Learned estimates of DFT results for known or invented materials:

| Compound | Space group | Method | Result |
|---|---|---|---|
| monoclinic La<sub>3</sub>RuPt | P2<sub>1</sub>/c, #14 | ML-r²SCAN | plasma frequency 1.84 eV |
| orthorhombic NiAl<sub>3</sub>Si<sub>2</sub> | Pbcn, #60 | ML-r²SCAN, from the Fermi surface | average plasma frequency 4.34 eV |
| tetragonal Y<sub>2</sub>Fe<sub>5</sub>InGe<sub>2</sub> | P4<sub>2</sub>/mmc, #131 | ML-r²SCAN | plasma frequency 2.41 eV |
| tetragonal LaZr<sub>2</sub>Co<sub>2</sub> | P4/mbm, #127 | ML-r²SCAN | plasma frequency 2.64 eV |